Compound; Theory; Remark; Work of separation [J/m²]
Im3̄m V(110) deposited on Fm3̄m LuS(100); ML-r²SCAN+rVV10; this method failed a lab check; 2.34
P312 SrGeTeO₆(0001) deposited on P4mm BaTiO₃(100); ML-r²SCAN+rVV10; this method failed a lab check; 1.03
Fm3̄m CaTe(100) deposited on C2/m Ga₂O₃(100); ML-r²SCAN+rVV10; this method failed a lab check; 0.48
P3₁21 BaZnO₂(011̄2) deposited on R3̄m NaInS₂(101̄4); ML-r²SCAN+rVV10; this method failed a lab check; 0.98
Fm3̄m Pd(110) deposited on P6/mmm YSi₂(101̄0), fit 4; ML-r²SCAN+rVV10; this method failed a lab check; 4.61
P2₁3 PtAl(110) deposited on F4̄3m BAs(110); ML-r²SCAN+rVV10; this method failed a lab check; 2.10
Cmcm CaPtO₃(010) deposited on P6₃/mmc Mg(101̄1); ML-r²SCAN+rVV10; this method failed a lab check; 5.14
Pm3̄m TiRu(100) deposited on C2/c VS₄(111̄); ML-r²SCAN+rVV10; this method failed a lab check; 4.20
Fm-3m HfN(100) on R-3m Tl2O(0001); ML-r²SCAN+rVV10; this method failed a lab check; 0.94
Im3̄m Ta(110) deposited on Fd3̄m LaRh₂(111); ML-r²SCAN+rVV10; this method failed a lab check; 3.42
P4/mmm CuAu(001) deposited on Pm3̄m HoTl(100); ML-r²SCAN+rVV10; this method failed a lab check; 3.75
Fm3̄m Rh(111) deposited on Pm3̄m Pd₃Sn(111); ML-r²SCAN+rVV10; this method failed a lab check; 3.77
Pbca HfO₂(010) deposited on C2/c BiVO₄(110); ML-r²SCAN+rVV10; this method failed a lab check; 1.36
P63/mmc Zn(0001) on P-3m1 HfTe2(0001); ML-r²SCAN+rVV10; this method failed a lab check; 0.46
P3̄m1 Ge₂Sb₂Te₅(0001) deposited on I4₁/amd HfSiO₄(110); ML-r²SCAN+rVV10; this method failed a lab check; 0.25
I4/mmm Sr₂ZnN₂(001) deposited on Fm3̄m VN(100); ML-r²SCAN+rVV10; this method failed a lab check; 1.12